Properties predicted by machine learning for real and hypothetical materials (not simulated directly)

We ran ML-r2SCAN+rVV10 on MgAsSe3 (R-3) (at 300 K) and found that its isotopically pure lattice thermal conductivity is 4.1 W/(m K). When Rh_Sb in rhombohedral BaSb2B2O7 (No. 155) (in the growth regime where the defect forms most readily) is calculated with ML-r2SCAN with HSE06 band edges (remark: further charges may be stable), the formation energy with Fermi level in mid gap is 2.66 eV. When Mg_Na in monoclinic Na3BP2 (No. 14) (in the growth regime where the defect forms most readily) is calculated with ML-r2SCAN with HSE06 band edges (remark: further charges may be stable), the formation energy with Fermi level in mid gap is 1.01 eV. When the CaCO3 (10−14)/Cu (001) interface is calculated with ML-r2SCAN+rVV10 with HSE06 band edges, the electron barrier is 3.50 eV. We ran ML-r2SCAN+rVV10 with HSE06 band edges on a film of BaSe (100) on Y6WO12 (01-12) and found that its valence offset (film less substrate) is 1.90 eV. We ran ML-r2SCAN+rVV10 on orthorhombic ZnBaI4 (No. 60) and found that its hole mass is 1.66 m_e. When rhombohedral MgK4P2 (No. 166) (at a temperature of 300 K) is calculated with ML-r2SCAN+rVV10, the isotopically pure lattice thermal conductivity is 1.66 W/(m K). When hexagonal NbNaO3 (No. 194) is calculated with an ML model of an optimally tuned hybrid, the estimated band gap is 3.74 eV.